Surrogate-model predictions

film of TaB(111) (Cmcm) on SrO(100) (Fm$\bar{3}$m); ML-estimated r²SCAN+rVV10 (remark: this method failed a lab check: work of separation); work of separation: 1.39 J/m²
film of NbN(10$\bar{1}$0) (P$\bar{6}$m2) on Pt$_{3}$Te$_{4}$(0001) (R$\bar{3}$m); ML-estimated r²SCAN+rVV10; work of separation: 0.46 J/m²
film of NiSb(10$\bar{1}$0) (P6$_{3}$/mmc) on KBiS$_{2}$(11$\bar{2}$0) (R$\bar{3}$m); ML-estimated r²SCAN+rVV10 (remark: this method failed a lab check: work of separation); work of separation: 0.44 J/m²
Fm-3m Co2MnAl(111) on Fm-3m Ag(111); ML-estimated r²SCAN+rVV10; work of separation: 2.87 J/m²
Fm-3m ZrN(100) on I4/mmm Na2HgO2(110); ML-estimated r²SCAN+rVV10 (remark: this method failed a lab check: work of separation); work of separation: 3.03 J/m²
film of SrIn$_{2}$O$_{4}$(001) (Pnma) on CaWO$_{4}$(101) (I4$_{1}$/a); ML-estimated r²SCAN+rVV10; work of separation: 1.07 J/m²
Fm-3m InTe(111) on Fm-3m NbN(100); ML-estimated r²SCAN+rVV10; work of separation: 1.03 J/m²
film of Pd$_{3}$Sn(111) (Pm$\bar{3}$m) on RhTe(10$\bar{1}$0) (P6$_{3}$/mmc); ML-estimated r²SCAN+rVV10; work of separation: 1.41 J/m²
Fm-3m Mg2Sn(111) on I-42m Cu2CdGeSe4(001); ML-estimated r²SCAN+rVV10; work of separation: 0.75 J/m²
P63/m Nb3S4(10-10) on Pm-3m PrMg(111); ML-estimated r²SCAN+rVV10; work of separation: 2 J/m²
P-3m1 Ta2C(10-10) on Fd-3m LaNi2(100); ML-estimated r²SCAN+rVV10; work of separation: 4.33 J/m²
film of AlGaAs$_{2}$(001) (P$\bar{4}$m2) [zincblende (100)] on CaZrO$_{3}$(010) (Pnma); ML-estimated r²SCAN+rVV10; work of separation: 1.31 J/m²
film of NbFeSb(110) (F$\bar{4}$3m) on CuRhO$_{2}$(01$\bar{1}$2) (R$\bar{3}$m); ML-estimated r²SCAN+rVV10; work of separation: 2.84 J/m²
P63/mmc Cr2AlC(0001) on Im-3m Na(100); ML-estimated r²SCAN+rVV10; work of separation: 1.26 J/m²
film of Nb$_{2}$C(100) (Pnma) on OsAl$_{2}$(001) (I4/mmm); ML-estimated r²SCAN+rVV10 (remark: this method failed a lab check: work of separation); work of separation: 3.87 J/m²
film of YOF(0001) (R$\bar{3}$m) on MgBe$_{2}$N$_{2}$(0001) (P$\bar{3}$m1); ML-estimated r²SCAN+rVV10; work of separation: 0.49 J/m²
I4/mcm Co2B(101) on Pnma Ru2Si(001); ML-estimated r²SCAN+rVV10; work of separation: 4.14 J/m²
film of ZrSiSe(001) (P4/nmm) on RbLuS$_{2}$(10$\bar{1}$4) (R$\bar{3}$m); ML-estimated r²SCAN+rVV10 (remark: this method failed a lab check: work of separation); work of separation: 0.36 J/m²
film of CsCl(110) (Pm$\bar{3}$m) on CdP$_{2}$(100) (Pna2$_{1}$); ML-estimated r²SCAN+rVV10; work of separation: 0.33 J/m²
film of Pt(111) (Fm$\bar{3}$m) on SrV$_{2}$O$_{6}$(001) (Pnma); ML-estimated r²SCAN+rVV10 (remark: this method failed a lab check: work of separation); work of separation: 1 J/m²
Im-3m Cr(100) on R-3m Ba3Nb2O8(0001); ML-estimated r²SCAN+rVV10 (remark: this method failed a lab check: work of separation); work of separation: 0.46 J/m²
film of Dy(0001) (P6$_{3}$/mmc) on KBr(110) (Fm$\bar{3}$m); ML-estimated r²SCAN+rVV10 (remark: this method failed a lab check: work of separation); work of separation: 0.5 J/m²
CuZn(110) deposited on rutile-structured IrO$_{2}$(101); ML-estimated r²SCAN+rVV10 (remark: this method has passed no lab check, and failed one on pairs that react); work of separation: 2.54 J/m²
film of NiAs(10$\bar{1}$0) (P6$_{3}$/mmc) on InS(100) (Pnnm); ML-estimated r²SCAN+rVV10 (remark: this method failed a lab check: work of separation); work of separation: 0.21 J/m²
film of ZnCl$_{2}$(100) (Pna2$_{1}$) on BeSe(111)A (F$\bar{4}$3m); ML-estimated r²SCAN+rVV10; work of separation: 1.32 J/m²
Cu$_{3}$Au(111) deposited on rutile-structured IrO$_{2}$(100); ML-estimated r²SCAN+rVV10 (remark: this method has passed no lab check, and failed one on pairs that react); work of separation: 2.28 J/m²
film of MoP(10$\bar{1}$0) (P$\bar{6}$m2) on Zr$_{5}$Te$_{6}$(11$\bar{2}$0) (P$\bar{3}$m1); ML-estimated r²SCAN+rVV10; work of separation: 2 J/m²
P4/mmm NbIr(101) on F-43m InP(110); ML-estimated r²SCAN+rVV10 (remark: this method failed a lab check: work of separation); work of separation: 2.43 J/m²
Fm-3m La(110) on P4/mbm RbAlF4(100); ML-estimated r²SCAN+rVV10 (remark: this method failed a lab check: work of separation); work of separation: 0.66 J/m²
film of Gd$_{2}$BiO$_{2}$(101) (I4/mmm) on Ta$_{3}$Al$_{2}$C(110) (P4$_{1}$32); ML-estimated r²SCAN+rVV10; work of separation: 2.16 J/m²
film of YSi$_{2}$(10$\bar{1}$0) (P6/mmm) on VIr$_{3}$(110) (Pm$\bar{3}$m); ML-estimated r²SCAN+rVV10; work of separation: 4.81 J/m²
R-3m Ca2AsI(10-14) on Cmce Ba2PdF6(100); ML-estimated r²SCAN+rVV10; work of separation: 1.25 J/m²